Values estimated by a neural network for known or invented materials:

ML-r2SCAN+rVV10 with HSE06 band edges gives cubic LaRu$_2$(111) on hexagonal GaS(0001) (remark: this method failed a lab check) an electron Schottky barrier of 0.6 eV.

ML-r2SCAN+rVV10 with HSE06 band edges predicts that tetragonal TaO$_2$(110) on monoclinic SrNb$_2$O$_6$(010) (remark: this method failed a lab check) has an electron Schottky barrier of 0.3 eV.